Surrogate-model predictions

ML-r2SCAN+rVV10 gives tetragonal Hf<sub>5</sub>Te<sub>4</sub> (110) with a tetragonal PdHg (101) overlayer an ideal work of separation of 1.46 J/m2.

ML-r2SCAN+rVV10 gives hexagonal YSi<sub>2</sub> (10-11) with an orthorhombic YGe (001) overlayer an ideal work of separation of 2.22 J/m2.

ML-r2SCAN+rVV10 gives I4/mcm Co2B(101) on Fm-3m HoN(100) (remark: this method failed a lab check: work of separation) an ideal work of separation of 2.37 J/m2.

ML-r2SCAN+rVV10 predicts that trigonal CaI<sub>2</sub> (0001) with an orthorhombic PtSi (011) overlayer (remark: this method failed a lab check: work of separation) has an ideal work of separation of 0.27 J/m2.